Learned estimates of DFT results (not simulated directly)

ML-r2SCAN gives Ca2SnRhSe6 (Fm-3m) a modulus of rigidity (G) of 20.8 GPa.
ML-LDA gives Nb₂S₃ (Pnma) a modulus of rigidity (G) of 72 GPa.
ML-r2SCAN gives Zr₃PdN (Cmcm) a modulus of rigidity (G) of 76 GPa.
ML-r2SCAN predicts that Y7As8O24 (P1) has a modulus of rigidity (G) of 36.5 GPa.
ML-r2SCAN predicts that MnCo5Pt4 (P4/nmm) has a modulus of rigidity (G) of 92 GPa.
ML-r2SCAN+rVV10 gives ZnCd7Bi (C2/m) a modulus of rigidity (G) of 11.5 GPa.
ML-PBEsol predicts that Pd2Nb3Al (P63/mmc) has a modulus of rigidity (G) of 57 GPa.
ML-r2SCAN gives Sc₇Mn₂Nb₉C₁₈ (Pm3̄m) a modulus of rigidity (G) of 176 GPa.
ML-r2SCAN gives Ba₃Ga₃Cu₁₂Sn₂Ge₃ (P4/nmm) a modulus of rigidity (G) of 31.3 GPa.
ML-LDA gives YThN₂ (R3̄m) a modulus of rigidity (G) of 111 GPa.
ML-r2SCAN predicts that Rb₅InMo₄O₁₆ (C2/c) has a modulus of rigidity (G) of 14.3 GPa.
ML-r2SCAN predicts that HfTaAuN (P6₃mc) has a modulus of rigidity (G) of 79 GPa.